Estimated by a model fitted to DFT

estimated HSE06 gives Br at a site normally held by O with the Cl-on-O substitution as its nearest neighbour in anatase TiO2 an association energy for Br_O(+1) + Cl_O(+7) → Br_O–Cl_O(+8) of -0.44 eV.

ML-predicted HSE06 gives S at a site normally held by O and a single Co interstitial on neighbouring sites in beta-Ga2O3 [C2/m] a neutral complex dissociation energy of -0.05 eV.

ML-estimated HSE06 predicts that interstitial F paired with a K atom at an interstitial site in monoclinic HfO2 [P21/c] has a binding energy, neutral complex from neutral partners of 4.96 eV.

ML-HSE06 predicts that C on Si's site next to interstitial C in alpha-quartz SiO2 [P3221] has a stabilization energy of the pair in C_Si(0) + C_i(-2) → C_Si–C_i(-2) of 1.95 eV.

ML-HSE06 gives Y on Ga's site next to a vacancy of N in wurtzite GaN [P63mc] a binding energy of the +1 complex of 0.46 eV.

ML-HSE06 predicts that the first-neighbour pair formed by the Be-on-C substitution and P occupying one C site in 4H-SiC has a binding energy in the neutral charge state of 2.99 eV.

estimated HSE06 predicts that one C atom in place of a host Ge atom next to N at an interstitial site in germanium has a binding energy of the complex formed via C_Ge(0) + N_i(0) → C_Ge–N_i(0) of 0.98 eV.

ML-HSE06 gives the N-on-C substitution adjacent to an extra Co atom between lattice sites in C [Fd-3m] a binding energy (positive if they attract) (Fermi level at the valence band's top) of -1.23 eV.

ML-HSE06 gives a single Nb atom replacing Sn paired with Be occupying one Sn site at nearest-neighbour distance in rutile SnO2 a stabilization energy of the pair in Be_Sn(-1) + Nb_Sn(+1) → Be_Sn–Nb_Sn(0) of 0.94 eV.

ML-estimated HSE06 gives a complex of a Nb_Al substitution and a Sc_Al substitution in α-Al2O3 [R-3c] a fixed-charge binding energy for Nb_Al(-2) + Sc_Al(0) → Nb_Al–Sc_Al(-2) of 0.97 eV.

ML-predicted HSE06 predicts that the Sn-on-In substitution next to B occupying one In site in zinc-blende InP has an energy gain upon B_In(0) + Sn_In(+1) → B_In–Sn_In(+1) of -0.03 eV.

ML-HSE06 predicts that the P_O-Y_Sn pair in litharge-type SnO has a binding energy of the pair in charge state 0 of 0.3 eV.

ML-estimated HSE06 predicts that a single Si atom replacing In directly beside the La_In substitutional defect in bixbyite In2O3 has a neutral binding energy of 0.39 eV.

surrogate HSE06 predicts that the Pt_Si-Fe_i pair in diamond cubic Si has an association energy for Pt_Si(0) + Fe_i(+1) → Pt_Si–Fe_i(+1) of 0.71 eV.

ML-estimated HSE06 predicts that the first-neighbour pair formed by the Si_Be substitutional defect and an extra Be atom between lattice sites in wurtzite BeO [P63mc] has a fixed-charge binding energy for Si_Be(-2) + Be_i(-1) → Si_Be–Be_i(-3) of 3.38 eV.

ML-HSE06 gives Hf on Ge's site next to Na on Ge's site in tetragonal GeO2 a binding energy at E_F = the valence band's top of 0.34 eV.

ML-estimated HSE06 gives the Nb_La-Zr_La pair in hexagonal La2O3 a binding energy of the pair in charge state +1 of 0.3 eV.

ML-estimated HSE06 predicts that the 1NN complex of Lu at a site normally held by Hf with an extra H atom between lattice sites in Hf0.5Zr0.5O2 in hafnia's polar orthorhombic form, with Hf and Zr in alternate (001) planes has a charge-conserving binding energy for Lu_Hf(0) + H_i(+1) → Lu_Hf–H_i(+1) of 0.11 eV.

surrogate HSE06 predicts that a nearest-neighbor pair of a Mn atom at an interstitial site and Be in place of one Si atom in β-Si3N4 has a E_B (neutral) of 6.47 eV.

ML-HSE06 gives the 1NN complex of the Li interstitial with the Si vacancy in SiGe, ordered as zinc blende (the real alloy is random) a binding energy for v_Si(-3) + Li_i(+1) → v_Si–Li_i(-2) of 1.64 eV.

ML-HSE06 predicts that a nearest-neighbor pair of interstitial Mn and a Ga atom occupying an Al site in zinc-blende AlAs has a binding energy (positive if they attract) (between neutral defects) of 0.09 eV.

estimated HSE06 predicts that chlorine at a selenium site next to tantalum replacing a zinc atom in zinc-blende ZnSe has a pair binding energy (Cl_Se(+1) + Ta_Zn(+1) → Cl_Se–Ta_Zn(+2)) of -0.28 eV.

ML-HSE06 predicts that Ge on Ga's site next to interstitial F in zinc-blende GaAs has an energy released by the reaction Ge_Ga(+1) + F_i(-1) → Ge_Ga–F_i(0) of 0.39 eV.